Output of a DFT surrogate for known or invented materials (not simulated directly)

Calculations on a Se vacancy in hexagonal Na6MnSe4 (P63mc) with ML-hybrid DFT (HSE06) (remark: further charges may be stable) yield a transition level ε(+/0) measured from the VBM of 1.73 eV.